Estimated by a model fitted to DFT

bixbyite In2O3 in Ia-3, Be on In's site next to Mg on In's site | surrogate HSE (remark: shallow levels aren't counted) | charge-state transition level (+/0) referenced to the VBM: 0.84 eV
diamond-cubic Ge, diffusion of Ge-site O via Ge vacancies, q = +1 | surrogate r²SCAN | migration barrier: 1.4 eV
monoclinic ZrO2 in P21/c, Ba on Zr's site next to W on Zr's site | surrogate HSE | pairing energy ((Ba_Zr–W_Zr)²⁺ formed from Ba_Zr⁰ + W_Zr²⁺, positive = bound): 0.26 eV
β-Ga₂O₃, diffusion of interstitial Fe, q = 0 | ML-estimated r²SCAN | migration barrier: 0.16 eV
CuAu-I ordered InGaAs₂, Ba dopant on an In site adjacent to a Ga monovacancy (Ba_In–V_Ga), an ordered alloy | surrogate HSE | pairing energy ((Ba_In–V_Ga)⁻ formed from Ba_In⁰ + V_Ga⁻, positive = bound): 1.04 eV
InGaZnO₄ in P2/m, no. 10, Al dopant on an In site adjacent to a La dopant on an In site (Al_In–La_In), an ordered alloy | surrogate HSE | pairing energy (neutral pair from neutral constituents, positive = bound): 0.15 eV
4H-SiC, diffusion of interstitial Cr, q = +2 | surrogate r²SCAN | migration barrier: 3.1 eV
cubic Sc2O3 in Ia-3, Be on Sc's site next to W on Sc's site | estimated HSE | pairing energy ((Be_Sc–W_Sc)²⁺ formed from Be_Sc⁻ + W_Sc³⁺, positive = bound): 1.34 eV
argutite (GeO₂), C dopant on a Ge site adjacent to a Li dopant on a Ge site (C_Ge–Li_Ge) | surrogate HSE | pairing energy ((C_Ge–Li_Ge)³⁻ formed from C_Ge⁰ + Li_Ge³⁻, positive = bound): 0.78 eV
zinc-blende BN, Ag dopant on a B site adjacent to a Sn dopant on a B site (Ag_B–Sn_B) | estimated HSE | pairing energy ((Ag_B–Sn_B)⁺ formed from Ag_B⁰ + Sn_B⁺, positive = bound): 0.51 eV
2H-AlN, La dopant on an Al site adjacent to an Y dopant on an Al site (La_Al–Y_Al) | surrogate HSE | pairing energy ((La_Al–Y_Al)⁺ formed from La_Al⁺ + Y_Al⁰, positive = bound): 0.04 eV
baddeleyite-type HfO₂, Nb dopant on a Hf site adjacent to a P dopant on a Hf site (Nb_Hf–P_Hf) | ML-estimated HSE (remark: shallow levels aren't counted) | charge-state transition level (2−/4−) referenced to the VBM: 5.2 eV
theta-Al₂O₃, Cd dopant on an Al site adjacent to an In dopant on an Al site (Cd_Al–In_Al) | ML-predicted HSE | pairing energy ((Cd_Al–In_Al)⁰ formed from Cd_Al⁰ + In_Al⁰, positive = bound): 0.05 eV
HfZrO₄ in Pc, no. 7, Ca dopant on a Hf site adjacent to a Fe dopant on a Zr site (Ca_Hf–Fe_Zr), an ordered alloy | estimated HSE | pairing energy (neutral pair from neutral constituents, positive = bound): 0.7 eV
diamond (C), substitutional Mo impurity adjacent to a substitutional O impurity (Mo_C–O_C) | ML-HSE (remark: shallow levels aren't counted) | charge-state transition level (0/−) referenced to the VBM: 3.74 eV
ordered zinc-blende SiGe, diffusion of interstitial vanadium, q = +1 | estimated HSE | migration barrier: 1.14 eV
rhombohedral LaAlO₃, Be dopant on an Al site adjacent to a Mo dopant on a La site (Be_Al–Mo_La) | surrogate HSE (remark: shallow levels aren't counted) | charge-state transition level (3+/2+) referenced to the VBM: 0.32 eV
zinc-blende GaP in F-43m, La on Ga's site next to a vacancy of P | estimated HSE | pairing energy ((La_Ga–V_P)³⁻ formed from La_Ga⁰ + V_P³⁻, positive = bound): 1.24 eV
ZB GaAs, Zn dopant on a Ga site adjacent to an interstitial Fe atom (Zn_Ga–Feᵢ) | surrogate HSE | pairing energy ((Zn_Ga–Feᵢ)⁰ formed from Zn_Ga⁻ + Feᵢ⁺, positive = bound): 0.49 eV
zinc-blende BAs, Cl dopant on an As site adjacent to a Mg dopant on a B site (Cl_As–Mg_B) | ML-HSE | pairing energy (neutral pair from neutral constituents, positive = bound): 2.83 eV
ZnS in F-43m, Ta migration by the vacancy mechanism, zinc-blende, on Zn's site, paired with a vacancy of Zn, charge -2 | ML-predicted r²SCAN | migration barrier: 1.58 eV
wurtzite GaN in P6₃mc, no. 186, Nb dopant on a Ga site adjacent to an interstitial F atom (Nb_Ga–Fᵢ) | ML-estimated HSE (remark: shallow levels aren't counted) | charge-state transition level (0/−) under the CBM: 0.13 eV
wurtzite BeO, B dopant on a Be site adjacent to a Ga dopant on a Be site (B_Be–Ga_Be) | ML-estimated HSE (remark: shallow levels aren't counted) | charge-state transition level (3−/4−) under the CBM: 0.66 eV
HfSiO₄ in I4₁/amd, no. 141, K dopant on a Si site adjacent to an interstitial N atom (K_Si–Nᵢ) | estimated HSE (remark: shallow levels aren't counted) | charge-state transition level (0/−) under the CBM: 4.72 eV